Machine-learning estimates, not calculations

When Pnma Cs2S(100) on I-4 Cu2ZnSnS4(001) is calculated with ML-estimated r²SCAN+rVV10, the work of separation is 0.8 J/m².
We ran ML-estimated r²SCAN+rVV10 on Im-3m Cs(100)/Cmcm ZrSi(010) and found that its work of separation is 0.8 J/m².
When Pm-3m Ni3Si(110)/P4/mcc NbTe4(100) is calculated with ML-estimated r²SCAN+rVV10, the work of separation is 2 J/m².
When P6_3/mmc Mg(10-11)/P4/nmm LaCuOSe(100) is calculated with ML-estimated r²SCAN+rVV10 (remark: this method failed a lab check: work of separation), the work of separation is 1 J/m².